| compound | space group | theory | lead of parallel spins over the best other order [meV per magnetic atom] |
|---|---|---|---|
| Zn2Ta2VO8 | C2/c | ML-HSE06 | -19 |
| CaVO₅ | C2/c | ML-r²SCAN+rVV10 | -3 |
| Os₉S₈ | P4mm | ML-r²SCAN | -3 |
| NaSr₆La₂V₃N₈O₈ | P1̄ | ML-r²SCAN+U | -8 |
| CoGa₂OsRh₂RuPd₃ | P4mm | ML-r²SCAN | -11 |
| Ac₂Tl₂Fe₂O₉ | P2₁/c | ML-r²SCAN | -197 |
| ZnTi2Mo3C6 | P3m1 | ML-r²SCAN+rVV10 | -1 |
| Y₁₂CrSn₁₀W | Pnma | ML-r²SCAN | -11 |